Machine-learning estimates, not calculations

ML-r²SCAN+rVV10 gives the cubic HfN(100)/rhombohedral Ni$_3$C(11$\bar{2}$3) interface an interface separation energy of 3.22 J/m2. ML-r²SCAN+rVV10 predicts that the cubic Cs(100)/cubic Nb(100) interface has an interface separation energy of 0.7 J/m2. ML-r²SCAN+rVV10 predicts that the tetragonal Mo$_5$Si$_3$(110)/cubic Mo(100) interface has an interface separation energy of 4.88 J/m2. ML-r²SCAN+rVV10 gives the monoclinic NbTe$_2$(10$\bar{1}$)/cubic Ta(100) interface an interface separation energy of 2.11 J/m2. ML-r²SCAN+rVV10 predicts that the cubic GeTe(111)/hexagonal MoS$_2$(0001) interface has an interface separation energy of 0.32 J/m2. ML-r²SCAN+rVV10 gives the monoclinic ZnAs$_2$(100)/rhombohedral NaInSe$_2$(01$\bar{1}$2) interface an interface separation energy of 0.51 J/m2. ML-r²SCAN+rVV10 gives I4/mmm Gd2BiO2(103) on I4/mmm TiH2(101) an interface separation energy of 1.15 J/m2. ML-r²SCAN+rVV10 predicts that P4/mmm FePd(101) on Cmcm Y3Ge4(001) has an interface separation energy of 2.55 J/m2.